Machine-learning estimates, not calculations

According to estimated HSE06, Br on O's site next to interstitial O in α-quartz SiO2 has a binding energy (positive if they attract) (Fermi level at the valence band's top) of -0.5 eV.
According to ML-HSE06, an interstitial Cr atom next to a single La vacancy in hexagonal La2O3 has a complex binding energy for total charge -2 of 1.65 eV.
At the estimated HSE06 level, silicon on the yttrium site beside carbon substituting for oxygen in bixbyite Y2O3 (remark: shallow levels aren't counted) shows a ε(+2/+1) above the valence band maximum of 3.27 eV.
According to ML-predicted r2SCAN meta-GGA, vanadium migration by the interstitial mechanism in HfSiO4 (I41/amd) (zircon-type, charge 0) has a migration barrier of 0.9 eV.
At the surrogate HSE06 level, a complex of C at a site normally held by O and W on the Zr sublattice at nearest-neighbour separation in monoclinic ZrO2 (remark: shallow levels aren't counted) shows a thermodynamic charge transition level (+8/+6) from the valence band of 1.77 eV.
According to ML-estimated HSE06, the F_i-Ni_i pair in c-Si has a binding energy (positive if they attract) (F_i(-1) + Ni_i(0) → F_i–Ni_i(-1)) of 0.36 eV.
According to surrogate HSE06, P on the Ga sublattice as a nearest neighbour of Hf occupying one In site in InGaZnO4 (P2/m) (an ordered alloy) (remark: shallow levels aren't counted) has a position of the +3/+1 level above the VBM of 2.64 eV.
According to ML-estimated HSE06, the C_O-Mn_i pair in β-Ga2O3 (remark: shallow levels aren't counted) has a +7/+6 level relative to the VBM of 0.76 eV.
At the ML-estimated HSE06 level, Co substituting for Si adjacent to an interstitial Na atom in 3C-SiC shows a fixed-charge binding energy for Co_Si(+1) + Na_i(+1) → Co_Si–Na_i(+2) of -0.14 eV.
According to ML-HSE06, interstitial H next to interstitial Na in C (Fd-3m) has a fixed-charge binding energy for H_i(0) + Na_i(+1) → H_i–Na_i(+1) of 0.48 eV.
According to surrogate HSE06, the Mg_Al-Sc_Al pair in wurtzite AlN has a pair binding energy at total charge -1 of 0 eV.
According to ML-HSE06, carbon in place of one silicon atom next to a Te_N substitution in beta-Si3N4 (P63/m) (remark: shallow levels aren't counted) has a transition level above valence band (0/-1) of 3.36 eV.
According to ML-predicted r2SCAN, Mn in interstitial configuration [+1] in CdTe (zinc-blende) has a migration barrier of 0.45 eV.
At the surrogate HSE06 level, the V_O defect in the first coordination shell of substitutional Ga on the Be site in bromellite (BeO) (remark: shallow levels aren't counted) shows a transition level above valence band (-2/-3) of 8.26 eV.
At the estimated HSE06 level, Mn_int carrying total charge 0 in Si2N2O (Cmc21) (orthorhombic) shows a migration energy of 0.41 eV.
According to estimated HSE06, a Ni atom at an interstitial site beside substitutional Cd on the Hf sublattice in HfO2 (Pca21) has a binding energy when E_F lies at the conduction band's bottom of 0.04 eV.
According to ML-predicted HSE06, a C atom at an interstitial site beside As replacing a N atom in hexagonal GaN has a binding energy (positive if they attract) (As_N(0) + C_i(+1) → As_N–C_i(+1)) of 0.37 eV.
According to estimated HSE06, a complex of the Hf-on-Ga substitution and one O atom in place of a host As atom at nearest-neighbour separation in zinc-blende GaAs has a defect-pair binding energy for Hf_Ga(+1) + O_As(+1) → Hf_Ga–O_As(+2) of 0.1 eV.
According to surrogate HSE06, substitutional Mg on the In site with Ga substituting for P as its nearest neighbour in zinc-blende InP has an association energy for Ga_P(+2) + Mg_In(-1) → Ga_P–Mg_In(+1) of 1.07 eV.
According to ML-predicted HSE06, Mo on Ca's site next to Zn on Ca's site in fluorite CaF2 has a binding energy of the pair in charge state -1 of 0.75 eV.
According to surrogate HSE06, Zr on Al's site next to interstitial K in α-Al2O3 (remark: shallow levels aren't counted) has a position of the +1/0 level above the VBM of 6.47 eV.
At the surrogate HSE06 level, Sb on the Cu sublattice adjacent to Fe substituting for Cu in cuprite Cu2O (remark: shallow levels aren't counted) shows a location of ε(+3/+2) above the valence band edge of 0.2 eV.
At the ML-r2SCAN level, Ti hopping via vacancies in NiSi (Pnma) (orthorhombic, on Si's site, paired with a vacancy of Si) shows a long-range migration barrier of 1.68 eV.
According to ML-predicted HSE06, In replacing a Ge atom paired with a Zn atom occupying a Ge site in diamond-cubic Ge (Fd-3m) has a binding energy (attraction positive) for In_Ge(-1) + Zn_Ge(-2) + h⁺ → In_Ge–Zn_Ge(-2) of -0.27 eV.